Estimates, from a fitted model

For each compound: ML-estimated elastic modulus E [GPa]; ML-estimated Debye temperature [K]; ML-estimated bulk modulus K [GPa]
Ti2V3Cl4N [Fm-3m]: 90, 320, 59
hexagonal Ti₀.₉₉Nb₀.₀₁B₁.₉₇ (titanium niobium boride) [P6/mmm]: 583, 1200, 251
SmFe₄S₁₂ (samarium iron sulfide): 120, 420, 75
Sr₂Y₆Pb₇O₂₅ (strontium yttrium lead oxide): 170, 390, 154
intermetallic MnYCu₂: 90, 280, 82
Ir₅Si₃ (iridium silicide): 270, 310, 278
CaMgAl2O5: 220, 700, 156
CoH₂ (cobalt dihydride): 170, 610, 145